* amorphous germanium-silicon-selenium (21 at.% Ge, 11 at.% Si and 68 at.% Se): ML-r²SCAN+D3 (remark: a learned potential made the glass) estimated gap without tail states 1.82 eV
* SrSi deposited on ZnSe (110): ML-r²SCAN with HSE06 band edges (remark: this method failed a lab check) electron barrier 0.36 eV
* monoclinic ordered Ba₀.₂₅Sr₀.₂₅Ca₀.₅N [Cm, No. 8]: ML-r²SCAN+rVV10, quasi-harmonic to first order mean linear thermal expansion at 300 K by r2SCAN 13.7 10⁻⁶/K
* crystalline RhW on amorphous ZrO2: ML-r2SCAN (remark: a learned potential made the glass; this method failed a lab check) effective work function 4.23 eV